Estimates only: a machine-learned model predicted what each named method would give, and no value below is a calculation or measurement. Some random noise has been added.

The binding energy (neutral pair from neutral constituents, energy released on pairing) that ML-HSE06 hybrid DFT assigns to the B(Ga)-Zn(Ga) complex in zincblende GaP is 0.31 eV.
ML-HSE06 hybrid DFT | the complex formed by carbon at the germanium position and a nitrogen interstitial in zinc-blende SiGe (an ordered alloy) | binding energy of the complex (isolated defects minus complex) for neutral pair from neutral constituents | 1.1 eV
The short answer is that the ML-HSE06 hybrid DFT E$_{bind}$ (isolated defects minus complex) for neutral defects for the N$_\text{i}$–Mg$_\text{Si}$ pair in elemental silicon-I is 1.9 eV.
We report the ML-r2SCAN meta-GGA segregation energy per atom (most stable interface position minus a position inside the semiconductor) for substitutional beryllium on the Ge site at the interface that Ge (111) forms with Yb3Ge5 (remark: an idealized interface) as about -0.4 eV.
For Mo on Si's site next to interstitial B in diamond cubic Si (Fd-3m), ML-HSE06 hybrid DFT gives the binding energy (positive if they attract) (between neutral defects) as 2.84 eV.
[ML-r2SCAN meta-GGA] The solute segregation energy (energy with the dopant at its preferred interface site less that with it in the semiconductor) for substitutional tellurium on the Si site at the interface between CaPb3 and Si (001) (remark: an idealized interface) is about -1.94 eV.
System: H on Si's site next to N on Si's site in zinc-blende SiGe (F-43m, an ordered alloy); functional: ML-HSE06 hybrid DFT; binding energy (positive if they attract) (between neutral defects): 0.85 eV.
ML-HSE06 hybrid DFT binding energy (positive if they attract) (between neutral defects) for a defect pair of Mn substituting for Si and Mn substituting for Si in β-silicon nitride: 2.0 eV.
In the ML-HSE06 hybrid DFT description of Ag at an interstitial site adjacent to a Br dopant on an O site (Ag_i–Br_O) in rutile TiO2 (No. 136), the binding energy (positive if they attract) (between neutral defects) is -0.1 eV.
The E_bind (neutral pair from neutral constituents, positive means attraction) obtained with ML-HSE06 hybrid DFT for Nb_i–Y_Si in Si is 2.7 eV.
[ML-HSE06 hybrid DFT] The cumulative binding energy for the P2MgV complex in diamond-cubic Ge (Fd-3m) (remark: all defects neutral) is 5.28 eV.
At the ML-HSE06 hybrid DFT level, the sequential binding energy (energy with which the preformed neutral cluster holds one further neutral interstitial) for vanadium at an interstitial site held at a vacancy with one P on neighbouring lattice sites in diamond cubic Si (Fd-3m) is 3.3 eV.
The value we adopt for the ML-HSE06 hybrid DFT E_bind for neutral defects (energy cost of separating the pair) of a complex of a C-for-O substitution and an As-for-Al substitution (C_O–As_Al) in theta-Al2O3 is 5.2 eV.
Within ML-r2SCAN+rVV10, the separation energy per unit area (after relaxation, impurity kept on the side that minimizes the energy) for the interface between Ca (111) and Al-terminated Ti2AlC (0001) containing 10.3 atoms of boron per square nanometre (remark: this method has passed no lab check, and failed one on pairs that react) comes to 1.4 J/m2.
ML-HSE06 hybrid DFT | the zinc–vacancy complex (Zn(Hf)–V(Hf)) in HfZrO4 (HZO) (Pc, ordered alloy) | binding energy (positive if they attract) (between neutral defects) | 0.02 eV
The ML-r2SCAN meta-GGA value of the energy of segregation (dopant at the optimal interface site minus dopant in the semiconductor) for an extra nitrogen atom between lattice sites at the buried interface of MoSi2-covered Ge (001) (remark: an idealized interface) is about -2.2 eV.
System: Ru2Si on SiGe (110) with the niobium interstitial at the interface (remark: an idealized interface); functional: ML-r2SCAN meta-GGA; interface segregation energy: about -1.50 eV.
Method: ML-HSE06 hybrid DFT; property: binding energy (separated minus paired, all defects neutral); structure: 1L-WSe2 with manganese on the W sublattice sitting right next to an empty Se lattice site; value: 1.1 eV.
